Crystal, Theory, Valence band offset (film relative to the substrate) [eV]
Pnnm RuAs2(101) on C2/m Ga2O3(100), ML-r2SCAN+rVV10 with HSE06 band edges, 3.27
film of cubic CaO(100) on hexagonal MoS2(0001), ML-r2SCAN+rVV10 with HSE06 band edges, 0.04
film of tetragonal CuAlS2(110) on cubic RbI(100), ML-r2SCAN+rVV10 with HSE06 band edges, 0.89
film of ilmenite-type CaSnO3(0001) on rhombohedral CrI3(0001), ML-r2SCAN+rVV10 with HSE06 band edges, -0.16
film of perovskite YCrO3(001) on orthorhombic ScAlN2(110) [wurtzite (10-10)], ML-r2SCAN+rVV10 with HSE06 band edges, -0.76
film of β-SiB3(010) on cubic GaAs(111)B, ML-r2SCAN+rVV10 with HSE06 band edges, -0.79
film of trigonal Cs2PtC2(10-10) on cubic Rb2Te(111), ML-r2SCAN+rVV10 with HSE06 band edges, 1.21
film of cubic NaCl(100) on trigonal Se(10-10), ML-r2SCAN+rVV10 with HSE06 band edges, -2.26
film of orthorhombic MoO3(100) on tetragonal Ag2BaGeS4(001), ML-r2SCAN+rVV10 with HSE06 band edges, -2.71
film of monoclinic MgV2O6(001) on rhombohedral RhF3(01-12), ML-r2SCAN+rVV10 with HSE06 band edges, -0.33
P42/nmc ZrO2(001) on I41/amd HfSiO4(100), ML-r2SCAN+rVV10 with HSE06 band edges, 0.10
film of rhombohedral MgCN2(01-12) on triclinic HfZrO4(101) [baddeleyite (-101)], ML-r2SCAN+rVV10 with HSE06 band edges, 0.92
film of rhombohedral ZnPtF6(01-12) on tetragonal Ca4Sb2O(001), ML-r2SCAN+rVV10 with HSE06 band edges, -3.46
P-3m1 La2O2Se(01-11) on P21 Te2O5(001), ML-r2SCAN+rVV10 with HSE06 band edges, 2.28
film of orthorhombic Bi2GeO5(100) on Ruddlesden-Popper Ba2ZrS4(001), ML-r2SCAN+rVV10 with HSE06 band edges, -1.20
film of rhombohedral NiCl2(0001) on γ-Li3PO4(101), ML-r2SCAN+rVV10 with HSE06 band edges, -0.73